| Formula | Functional | Remark | Predicted Tauc gap [eV] |
|---|---|---|---|
| amorphous Mn66B34 oxide | ML-r²SCAN with HSE06's shift | a learned potential made the glass; this method failed a lab check | 3.7 |
| amorphous Ti36La27Al19Nb18 oxide | ML-r²SCAN with HSE06's shift | a learned potential made the glass; this method failed a lab check | 4.4 |